* CdS (F-43m), O on S's site, in the growth that favours it most: ML-r2SCAN with HSE06 band edges (remark: further charges may be stable) energy of formation for net charge +2 with the electron chemical potential at the VBM 1.21 eV
* ZnMgTe2 (Pmn21), v_{Zn} center, growth conditions giving the lowest defect formation energy: ML-r2SCAN+rVV10 with HSE06 band edges (remark: further charges may be stable) energy of formation for net charge +2 with the electron chemical potential at the VBM 1.80 eV
* InB3As4 (P-43m), v_{In} center, growth conditions giving the lowest defect formation energy: ML-r2SCAN with HSE06 band edges (remark: further charges may be stable) energy of formation for net charge +2 with the electron chemical potential at the VBM 2.50 eV
* Ca4OS3 (Pmn21), S_{Ca} center, growth conditions giving the lowest defect formation energy: ML-r2SCAN with HSE06 band edges (remark: further charges may be stable) energy of formation for net charge +2 with the electron chemical potential at the VBM 1.05 eV
* Cu2SiO4 (Cmc21), Cu vacancy, in the growth that favours it most: ML-r2SCAN with HSE06 band edges (remark: further charges may be stable) energy of formation for net charge +2 with the electron chemical potential at the VBM 1.48 eV
* LiInGeS4 (P21), Rh on Ge's site, in the growth that favours it most: ML-r2SCAN+rVV10 with HSE06 band edges (remark: further charges may be stable) energy of formation for net charge +2 with the electron chemical potential at the VBM 0.76 eV
* InCdPS (R3m), v_{S} center, growth conditions giving the lowest defect formation energy: ML-r2SCAN+rVV10 with HSE06 band edges (remark: further charges may be stable) energy of formation for net charge +2 with the electron chemical potential at the VBM 0.20 eV
* Mg2CaN2 (P-3m1), Pt_{Mg} center, growth conditions giving the lowest defect formation energy: ML-r2SCAN with HSE06 band edges (remark: further charges may be stable) energy of formation for net charge +2 with the electron chemical potential at the VBM 1.23 eV
* MgAs2S4 (Fd-3m), S_{Mg} center, growth conditions giving the lowest defect formation energy: ML-r2SCAN with HSE06 band edges (remark: further charges may be stable) energy of formation for net charge +2 with the electron chemical potential at the VBM -0.02 eV
* AuLiF4 (C2/c), Fe_{Li} center, growth conditions giving the lowest defect formation energy: ML-r2SCAN with HSE06 band edges (remark: further charges may be stable) energy of formation for net charge +2 with the electron chemical potential at the VBM -1.36 eV
* orthorhombic BaH2, v_{Ba} center, growth conditions giving the lowest defect formation energy: ML-r2SCAN with HSE06 band edges (remark: further charges may be stable) energy of formation for net charge +2 with the electron chemical potential at the VBM 0.68 eV
* Ba3BO3P (P63/mmc), C_{P} center, growth conditions giving the lowest defect formation energy: ML-r2SCAN with HSE06 band edges (remark: further charges may be stable) energy of formation for net charge +2 with the electron chemical potential at the VBM 2.10 eV